Estimates from a network trained on simulations for real and hypothetical materials.

With ML-r2SCAN+rVV10, we obtain for ordered AlSb0.75P0.25 [P-43m, no. 215] (at a temperature of 300 K) a lattice thermal conductivity in 100 nm grains of 11.5 W/(m K).
With ML-r2SCAN meta-GGA, we obtain for GaInSeO6 [P-31c, no. 163] (at a temperature of 300 K) a lattice thermal conductivity in 100 nm grains of 7.3 W/(m K).